Estimates for ideal, clean interfaces

crystal  theory  remark  work of separation [J m-2]
P63/mmc Ti2GaN(0001) on R-3 CaSnF6(11-20)  surrogate r2SCAN+rVV10  this method failed a lab check: work of separation  3.21
cubic SrHg(100)/orthorhombic SiS2(100) interface  surrogate r2SCAN+rVV10  this method failed a lab check: work of separation  0.37
hexagonal Nb2AlC(0001)/rhombohedral KPrO2(0001) interface  surrogate r2SCAN+rVV10  this method failed a lab check: work of separation  0.45
cubic LuRh2(100)/cubic KF(100) interface  surrogate r2SCAN+rVV10  this method failed a lab check: work of separation  0.98
monoclinic InNbO4(110)/cubic PbS(110) interface  surrogate r2SCAN+rVV10  -  0.71
Fd-3m LaRu2(110) on P21/c Ca3WO6(010)  surrogate r2SCAN+rVV10  this method failed a lab check: work of separation  2.18
cubic TiRu(110)/rhombohedral RbHoSe2(10-14) interface  surrogate r2SCAN+rVV10  this method failed a lab check: work of separation  1.43
tetragonal MnPt(001)/cubic Ti3AlC(100) interface  surrogate r2SCAN+rVV10  -  4.34